formula, space group, case, theory, remark, result
PdGaSeO6, P1, -, ML-r2SCAN, without LO-TO splitting, top optical phonon 746 cm-1
Y2Ge5O13(010) surface, Pnc2, from the bulk band edges, ML-r2SCAN, -, ionization energy 8.11 eV
SrReO4Cl, Pmm2, -, ML-r2SCAN, -, hole mass 5.0 m_e
Ba2Rh4O11, C2/m, -, ML-HSE06, without LO-TO splitting, top optical phonon 702 cm-1
Be27PoS26, P3m1, -, ML-r2SCAN, -, bulk modulus 95 GPa
MnAgAu6, Amm2, -, ML-r2SCAN, without LO-TO splitting, top optical phonon 172 cm-1
Gd4Si3S12, R3c, temperature: 300, ML-r2SCAN, -, mean lattice thermal conductivity with one isotope of each element at 300 K by the Boltzmann equation in r2SCAN 0.58 W/(m K)
manganese(II) oxide (MnO), Fm-3m, (100) surface plane, ML-RPBE, -, adsorption energy of CO by RPBE -0.15 eV
Ca2LaBiO6, P21/c, -, ML-r2SCAN, without LO-TO splitting, top optical phonon 627 cm-1
"non-crystalline SiO2-PbO (44 mol% PbO, balance SiO2)", -, -, ML-r²SCAN+rVV10, a learned potential made the glass, Young's modulus 42.9 GPa
gallium fluoride (GaF3), Pm-3m, -, ML-HSE06, -, estimated band gap 7.40 eV
C13H18N6O, P-1, -, ML-r²SCAN+rVV10, -, mean electron mass 6.7 m_e
C9H11Cl3N2O3, P-1, -, ML-r²SCAN+rVV10, -, mean electron mass 7.1 m_e
Mg5Ge2P8, Immm, "neutral Vac_Mg defect, Mg-rich conditions", ML-r2SCAN, -, defect formation energy 2.85 eV
YInAs2, P3m1, -, ML-r2SCAN, -, hole mass 0.40 m_e
Au3Bi2S2, I213, -, ML-r²SCAN+rVV10, -, energy of formation -0.12 eV/atom
BaAg2SiS2Se2, C2, -, ML-r²SCAN+rVV10, -, hole mass 0.44 m_e
Cu3Bi2MoO9, Immm, -, ML-r2SCAN, without LO-TO splitting, top optical phonon 794 cm-1
calcium carbide (CaC2), C2/c, "(111) surface plane, from the bulk band edges", ML-r2SCAN, -, ionization energy 5.46 eV
BaHgSiSe4, Ama2, Al_Si defect, ML-r²SCAN+rVV10 with HSE06 band edges, further charges may be stable, transition level above valence band (0/-1) 0.43 eV
Li4WO4, Cmcm, -, ML-r²SCAN+U, -, hole mass 3.5 m_e
nickel(II) sulfide (NiS), P4/nmm, (001) surface plane, ML-r²SCAN+rVV10, -, work function 5.39 eV
GaAs0.6875Sb0.3125/MgSe0.6875Te0.3125 on GaAs(001), -, -, ML-HSE06 + SOC, this method failed a lab check, electron barrier from the first layer into the second 0.25 eV
Li2Co3MnO8, I212121, -, ML-r²SCAN+U, -, shear modulus 76 GPa